A fitted model's guesses for materials that may not exist (not first-principles results)

1. Sc₂Mg₂LiAsS₄ (C2/m), (010) facet: ML-r²SCAN valence band maximum below the vacuum level 4.67 eV
2. Mg₃K₄F₁₀ (I4/mmm), (101) facet: ML-r²SCAN valence band maximum below the vacuum level 7.00 eV
3. SrGa2Te4 (Cccm), (011) surface: ML-r2SCAN+rVV10 valence band maximum below the vacuum level 5.71 eV
4. PtNiSr₃O₆ (R3̄c), (101̄4) facet: ML-r²SCAN valence band maximum below the vacuum level 3.53 eV
5. Fe₃Te₂Se (Cmm2), (201) facet: ML-r2SCAN+rVV10 valence band maximum below the vacuum level 4.92 eV
6. BeSiP₂ (Pna2₁), (120) facet: ML-r²SCAN valence band maximum below the vacuum level 5.54 eV
7. ReRb₃S₅ (P2₁2₁2₁), (010) facet: ML-r²SCAN valence band maximum below the vacuum level 4.18 eV
8. VCdBiO₅ (Pna2₁), (010) facet: ML-r2SCAN+rVV10 valence band maximum below the vacuum level 7.24 eV
9. Al5Sb3Se3 (I212121), (210) surface: ML-r2SCAN+rVV10 valence band maximum below the vacuum level 5.45 eV
10. Mg₂CeH₇ (P4₁2₁2), (100) facet: ML-r²SCAN valence band maximum below the vacuum level 3.96 eV
11. MgGa4As2S4 (I-42d), (101) surface: ML-r2SCAN+rVV10 valence band maximum below the vacuum level 5.87 eV
12. YMg₂LiO₄ (Cmmm), (021) facet: ML-r²SCAN valence band maximum below the vacuum level 5.02 eV
13. Ga₂ZrO₅ (Amm2), (100) facet: ML-r²SCAN valence band maximum below the vacuum level 7.08 eV
14. RbNa2Ag3As2 (R-3m), (0001) surface: ML-r2SCAN+rVV10 valence band maximum below the vacuum level 2.49 eV
15. SrZrB2S6 (R-3), (2-1-13) surface: ML-r2SCAN+rVV10 valence band maximum below the vacuum level 6.19 eV
16. AgBa₂O₂Cl (R3̄m), (0001) facet: ML-r²SCAN valence band maximum below the vacuum level 5.88 eV
17. CaFeOTe (P63mc), (20-21) surface: ML-r2SCAN+rVV10 valence band maximum below the vacuum level 4.08 eV
18. Sr₄H₆O (P6₃mc), (101̄0) facet: ML-r²SCAN valence band maximum below the vacuum level 4.50 eV
19. Sc2O3 (I4/m), (110) surface: ML-r²SCAN valence band maximum below the vacuum level 6.24 eV
20. BeS (P6₃mc), (213̄0) facet: ML-r²SCAN valence band maximum below the vacuum level 6.73 eV
21. Sc₂SrSe₄ (R3̄m), (112̄0) facet: ML-r2SCAN+rVV10 valence band maximum below the vacuum level 5.16 eV
22. PtZr7O16 (P1), (001) surface: ML-r²SCAN valence band maximum below the vacuum level 6.85 eV
23. Fe₁₃O₁₅ (P1̄), (101̄) facet: ML-r2SCAN+U valence band maximum below the vacuum level 4.38 eV
24. BeTm₂SeS₃ (Ama2), (122) facet: ML-r2SCAN+rVV10 (remark: 4f levels left out) valence band maximum below the vacuum level 6.07 eV
25. Pa₂Si₂O₉ (Pmmn), (112) facet: ML-r²SCAN valence band maximum below the vacuum level 6.95 eV
26. BaLaAs2Se6 (P21/c), (001) surface: ML-r2SCAN+rVV10 valence band maximum below the vacuum level 5.01 eV
27. MoMg₃O₆ (P2₁/c), (112) facet: ML-r2SCAN+rVV10 valence band maximum below the vacuum level 6.78 eV
28. NbAgK₂Se₄ (Fddd), (001) facet: ML-r2SCAN+rVV10 valence band maximum below the vacuum level 4.95 eV
29. VCrGa₂O₆ (R3), (011̄5) facet: ML-r2SCAN+U valence band maximum below the vacuum level 5.22 eV
30. BiCuCrP₅O₁₈ (C2/c), (001) facet: ML-r²SCAN valence band maximum below the vacuum level 8.01 eV
31. HfPbS₃ (Cmcm), (130) facet: ML-r2SCAN+rVV10 valence band maximum below the vacuum level 5.29 eV
32. CuAuGeSe₃ (P42₁2), (100) facet: ML-r²SCAN valence band maximum below the vacuum level 5.32 eV